cubic magnesium sulfide (MgS) (space group Fm3̄m, #225), substitutional Na impurity at the Mg site | an ML model of the study of a defect (r2SCAN, against HSE06's band edges, with one trapped carrier's self-interaction removed) (remark: further charges may be stable) | defect's formation energy in mid-gap, under the growth that favours it -0.45 eV
rhombohedral Bi₂ZnZrO₆ (space group R3, #146), substitutional Mn impurity at the Zn site, at the allowed chemical potentials that minimize its formation energy | ML-r2SCAN with HSE06 band edges (remark: further charges may be stable) | formation energy with Fermi level in mid gap -0.27 eV
RbNaWO4 (space group Cc), interstitial Rb, in the growth that favours it most | ML-r2SCAN with HSE06 band edges (remark: further charges may be stable) | formation energy with Fermi level in mid gap -0.18 eV
cubic barium oxide (BaO) (space group Fm3̄m, #225), substitutional Li impurity at the Ba site, at the allowed chemical potentials that minimize its formation energy | ML-r2SCAN+rVV10 with HSE06 band edges (remark: further charges may be stable) | formation energy with Fermi level in mid gap 0.70 eV